Estimates, from a fitted model

# ML-estimated band gap [eV]
NaIn5Te8 = 1.18
Sn2NiS5 (Cmcm) = 1.05
K9Tb0.96Ho0.04Te6 = 2.29
Ca6V4Pb3O22 = 2.68
NiCl1.7I0.3 = 2.93
KB5Pb0.9Pd0.1O9 = 2.39
BaTb2Hf3O10 = 5.05
magnesium bromate = 5.49